Estimates, from a fitted model

ML-estimated atomic volume Ω [Å³ per atom]
strontium platinum oxide (Sr2PtO3): 15.2
Zr8H24F6O2Tc: 9.4
SrYBO4: 13.4
Ti0.5Zr0.5B2: 9.4
PbPt6O4N2H6: 11.9
Ba2CoNa2O2S2: 21
CuGa3Sb2Se2 (P-4m2): 25
VFeWO7: 14.2
SrSiP2: 23
Dy2O6S: 12.1
BaZn2Ge2O7: 14.8
H4O10Se2Sn: 11.7
V-Sn compound V4Sn11: 21
rubidium platinum fluoride (RbPtF5): 15.9
Er-Cd-Pt compound ErCdPt4: 17.4
K3Ag8Se6: 24
strontium magnesium gallium hydride (SrMgGaH7): 10.9
Cr1.92B0.08O3: 9.5
Ba2Ca2Zn3HgO8: 14.8
Cs2Be3Zn2Cl12: 27
C3S2Ti3Zr2: 13.3
Na-Ru compound NaRu: 19.8
K-Eu-Nb-Al compound K2EuNb6Al18: 18.5
NaS0.15In2.85: 26